Crystal	Symmetry	Case	Functional	Remark	Result
cubic LaRh2(110) on top of cubic Cu3NbS4(100)	-	-	ML-r²SCAN+rVV10 with HSE06 band edges	this method failed a lab check	n-type SBH 0.8 eV
monoclinic KTbGeSe4	P2_1, No. 4	-	ML-r²SCAN and r²SCAN+rVV10	-	static relative permittivity 10
1L MoTe2/Ag(110)	-	-	ML-r²SCAN+rVV10	-	unrelaxed separation energy per unit area 0.8 J m⁻²
monoclinic ZrSe2Te	P2_1/m, No. 11	(001)-oriented surface	ML-RPBE	-	ΔE_H (RPBE) 0.9 eV
amorphous Se86Ge8Zn6 oxide	-	-	ML-r²SCAN+rVV10	a learned potential made the glass	mass density (ρ) 4.2 g/cm³
KHfAlZnF10	I213	-	ML-DFT (r2SCAN)	-	static relative permittivity 7
Y4Ge3AsN9	P21	-	ML-TASK	-	estimated energy gap 2.9 eV
tetragonal Ni3Co3Ga2	P-4m2, No. 115	neutral gallium vacancy, gallium-rich environment	ML-DFT (r2SCAN)	-	ΔEf 2.3 eV
hexagonal BaO	P6_3/mmc, No. 194	selenium incorporated on the oxygen sublattice	ML-hybrid DFT (HSE06)	further charges may be stable	acceptor ionization energy (0/-) 4.1 eV
PbHfxTi1−xO3 (x = 0.25)/KxAg1−xNbO3 (x = 0.5) (substrate: KSb0.5Nb0.5O3(001))	-	-	an ML model of a dielectric-dependent hybrid + SOC	this method failed a lab check	ΔEv (first layer relative to the second layer) 0.6 eV
Bi2GeSe5	P21/m	-	ML-r²SCAN+D4	-	B0 24 GPa
orthorhombic C2O	Pnma, No. 62	-	ML-GW (G0W0@r²SCAN)	-	estimated energy gap 4.2 eV